Estimates, from a fitted model

The ML-estimated ΔH_f of DySI is close to -2.08 eV/atom. The ML-estimated ΔH_f of YSeCl is close to -2.35 eV/atom. The ML-estimated ΔH_f of K₃EuAs₂O₈ is close to -2.36 eV/atom. The ML-estimated ΔH_f of Sm2EuZnO5 (P21/c) is close to -3.29 eV/atom.